Surrogate-model predictions

β-Ga2O3 (space group C2/m), C_{Ga}–Vac_{Ga} complex; ML-predicted DFT-HSE06; binding energy (positive if they attract) (C_Ga(+1) + v_Ga(-2) → C_Ga–v_Ga(-1)) 1.77 eV
HfSiO4 (space group I41/amd), F on O's site next to Zn on Si's site; ML-estimated DFT-HSE06; binding energy (positive if they attract) (F_O(-1) + Zn_Si(-2) → F_O–Zn_Si(-3)) -0.43 eV
c-Si, defect pair of a Bi substitutional and a vanadium interstitial; ML-estimated DFT-HSE06; binding energy (positive if they attract) (Fermi level at mid-gap) -0.15 eV
InGaZnO4 (space group P2/m), F_{O}–Be_{i} complex, modeled as an ordered alloy; ML-predicted DFT-HSE06; binding energy (positive if they attract) (F_O(+1) + Be_i(+2) → F_O–Be_i(+3)) -0.71 eV
bixbyite In2O3, C_{O}–Fe_{i} complex; ML-predicted DFT-HSE06; binding energy (positive if they attract) (C_O(+4) + Fe_i(0) → C_O–Fe_i(+4)) 0.2 eV
corundum (Al2O3), Te_{O}–Ti_{Al} complex; ML-predicted DFT-HSE06; binding energy (positive if they attract) (Te_O(+3) + Ti_Al(+1) → Te_O–Ti_Al(+4)) -0.61 eV
tetragonal SrTiO3 (space group I4/mcm), Cl on O's site next to S on O's site; ML-estimated DFT-HSE06; binding energy (positive if they attract) (Cl_O(+1) + S_O(+6) → Cl_O–S_O(+7)) -0.09 eV
C (space group Fd-3m), Hf_{C}–In_{C} complex; estimated DFT-HSE06; binding energy (positive if they attract) (Fermi level at the valence band's top) 3.54 eV
h-BN (space group P63/mmc), C on B's site next to Y on B's site; estimated DFT-HSE06; binding energy (positive if they attract) (between neutral defects) 0.76 eV
rhombohedral perovskite LaAlO3, As_{Al}–Ba_{La} complex; estimated DFT-HSE06; binding energy (positive if they attract) (As_Al(+2) + Ba_La(0) → As_Al–Ba_La(+2)) 0.16 eV
rutile (TiO2), Na_{Ti}–H_{i} complex; ML-estimated DFT-HSE06; binding energy (positive if they attract) (Na_Ti(-3) + H_i(+1) → Na_Ti–H_i(-2)) 0.25 eV
wurtzite BeO (space group P63mc), La_{Be}–Li_{Be} complex; ML-DFT-HSE06; binding energy (positive if they attract) (La_Be(+1) + Li_Be(-1) → La_Be–Li_Be(0)) 0.75 eV